Estimates, from a fitted model

# ML-estimated forbidden gap [eV]; ML-estimated average atomic volume [Å³ per atom]; ML-estimated coefficient of linear thermal expansion [10⁻⁶/K]
Ga0.8Te0.006Sb1.2: 0.61 28.0 10.0
Ba6SSe5: 3.3 35.1 14.2
Cs2Cu6Hg3Te3Se13: 1.1 26.2 14.3
Na3Ga4ReBr8O31: 3.4 15.08 30.1
Li2Cd(GeSe3)2: 2.3 24.7 11.0
Ca0.05Cd0.95O: 2.7 13.27 13.3
K3.96Rb0.04Hf3Se14: 2.0 28.1 23.8
Ba4Cu5Br2O12: 1.9 16.86 15.9
MnFe3Sb8O16: 2.0 15.58 8.9
TaAgSe1.96S0.04O7: 3.6 14.05 12.4
Ca2.73Er1.27Bi3: 0.21 31.1 15.0
Rb0.0015Al0.01In0.0085Sn1.01Te: 0.26 31.9 18.9
PbRu2O6: 0.34 13.22 8.3
EuBiSe2O9 (space group Pnma): 3.1 14.28 11.6
CuInAl4Se7.92S0.08 (space group C2): 2.2 24.3 9.1
SrYCuS2.25Te0.75: 2.1 23.2 14.1
Ba2AgBr5: 4.3 31.8 28.7
Sr2DyAl3O8: 6.1 14.33 7.2
Cu10Mn2Sb3.3Pr0.7S13: 1.3 19.04 11.0
ZrSn0.7Ge0.3Se3: 1.0 25.7 11.3
Cu0.4Fe0.6I2: 2.8 33.5 20.3
KIn3P2S10: 2.9 24.5 14.6
Mg0.9Ba0.1Se: 3.6 23.7 14.0
Pt2Se3O9 (space group P6_3/m): 2.6 14.31 17.6
SiTe3 (space group Imma): 0.9 32.9 20.3
BiAgOTe: 0.54 21.3 19.4
Zr0.03Si0.97O2: 7.6 13.31 10.4
Rb2CaPN3: 2.8 18.10 17.9
LiSmS2: 3.0 21.3 17.8
Sr2NdTa0.9Nb0.1O6: 4.3 14.68 8.3
Sr3CoSe8N8: 2.0 21.7 20.2
Rb0.98Cs0.02ScS2: 3.2 24.2 15.7